Q: What does ML-r²SCAN give for Ga1 Mg1 Pd1 Sr1 (space group No. 160)?
A: The Re(ε) at 633 nm is -8.

Q: What does ML-r²SCAN give for Al9 Ir3 La2 (space group No. 63)?
A: The Re(ε) at 633 nm is 15.

Q: What does ML-r²SCAN give for Y2Zn2Ge2Ir11 (space group Cmm2)?
A: The Re(ε) at 633 nm is -4.

Q: What does ML-r²SCAN give for La6Zn9Co2Sn7Pt3 (space group R-3)?
A: The Re(ε) at 633 nm is 3.

Task: estimate the ML-r²SCAN result for Ag5 Al1 Sr6 (space group No. 10).
Answer: Re(ε) at 633 nm -3

Task: estimate the ML-r²SCAN result for AgCu3Al9 (space group C2/m).
Answer: Re(ε) at 633 nm -29

Task: estimate the ML-r²SCAN result for Bi4 Ca2 Co3 Pd1 Pt4 (space group No. 8).
Answer: Re(ε) at 633 nm -1

Q: What does ML-r²SCAN give for Ca2 In8 Zn1 (space group No. 123)?
A: The Re(ε) at 633 nm is -26.